These calculated values have been blurred a little, so none is exact.

With approximate HSE06, the CBM of AlN relative to GaN for the interface of AlN on GaN(0001) is 1.36 eV.
System: Ca diffusing interstitially in indium sesquioxide (#206, bixbyite, doubly positive); functional: approximate HSE06; energy barrier for three-dimensional migration: about 1.4 eV.
The value we adopt for the approximate r2SCAN highest saddle-point energy for solute jumps of the F–vacancy pair moving on the O sublattice in zirconium orthosilicate (#141, zircon-type, triply positive) (remark: The r2SCAN search in 324 sites also met a path whose top is at only about 2.3 eV) is 3.54 eV.
For the p-type barrier height for Ti₂AlN(0001) [P6₃/mmc] deposited on La₂TiO₅(001) [Pnma] (remark: this method failed a lab check: a barrier's change between two metals on one substrate), the approximate r2SCAN+rVV10 with HSE06 band edges value is 4.49 eV.
In approximate r2SCAN, the energy on the substitutional site in the first atomic layer of Ge relative to the main interface site associated with substitutional Tl on Ge or Si sites at the Ge/Si₀.₂₅Ge₀.₇₅(001) interface (sheet concentration of 1.59×10¹⁴ atoms/cm²) (remark: the alloy is an ordered stand-in) is 0.0 eV.
In approximate r2SCAN, the ΔE_seg per defect associated with the Ru (21-30) GB + O interstitial (site #1) is about -2.1 eV.
The approximate r2SCAN with HSE06 band edges number for the p-type barrier height of an Y₃Si₅ contact on Si(001), with Li segregation (remark: this method failed its lab check) is about 1.2 eV.
Going by approximate r2SCAN, the highest saddle-point energy for solute jumps for the Mn–vacancy pair moving on the Ru sublattice in ruthenium metal (#194, hcp) should be about 2.07 eV.
Approximate r2SCAN | P in place of N at the interface of In0.25Ga0.75N on GaN(0001) (2.85×10¹⁴ per cm²) | segregation energy from bulk In₀.₂₅Ga₀.₇₅N | about -0.17 eV
For As for Si in plane 2 (site 3, with 4 Si as neighbours) at a contact of amorphous Ti0.33Si0.67 on Si, sample 4, the approximate r2SCAN (VASP, relaxed) ΔE_seg (bulk reference) is about -0.68 eV.
Entry for Cl on C's site next to N on C's site in 4H-SiC (P63mc) (remark: Cl_C–N_C(+4) may not be converged): approximate r2SCAN association energy for Cl_C (q = +3) + N_C (q = +1) -> (Cl_C–N_C) (q = +4) (energy cost of separating the pair) = about -1.25 eV.
Density functional theory with approximate HSE06 puts the metastable acceptor ionization energy (0/-1) for an Y–Y defect pair (Y_Hf–Y_Hf) in HZO (#7, ordered alloy structure) at 1.21 eV.
Result for substitutional Sn on Ge or Si sites at the Ge/Si₀.₂₅Ge₀.₇₅(001) interface (sheet concentration of 1.59×10¹⁴ atoms/cm²) (remark: the alloy is an ordered stand-in), approximate HSE06 level, shift in band alignment of germanium with respect to Si₀.₂₅Ge₀.₇₅: 0.0 eV.
Entry for rhodium containing dissolved boron at 700 kelvin: approximate r2SCAN minimum segregation energy = about -1.1 eV.
